Calculated results with some random noise added

HfSiO4 (I41/amd), Co migration by the interstitial mechanism, zircon-type, charge 0, unpaired electrons: 1 by approximate HSE06 => energy barrier for diffusion (excluding formation) (along [0 0 1]) 0.52 eV
3C-SiC, As on the Si site paired with a Si vacancy in charge state 0, unpaired electrons: 1 by approximate HSE06 => migration barrier (in all three dimensions) 4.83 eV
zinc-blende BAs, interstitial S atoms with charge 0 by approximate r2SCAN => hopping barrier for long-range diffusion (in all three dimensions) 1.51 eV
SnO2 (P42/mnm), vacancy-mediated Ga diffusion, rutile, on Sn's site, paired with a vacancy of Sn, charge -5 by approximate r2SCAN (remark: r2SCAN's barrier changed by -0.32 eV from the smaller supercell to the larger, so it may not be converged in the cell's size; The guest and the vacancy have formal charges of one sign, so they may repel, and be kept together only by the definition) => activation energy for migration (along [0 0 1]) 2.02 eV
ZrSiO4 (I41/amd), substitutional F on the O sublattice diffusing with a O vacancy [+1], zircon-type by approximate HSE06 (remark: At the highest saddle the closed shell isn't the lowest electronic state) => migration barrier (in all three dimensions) 4.46 eV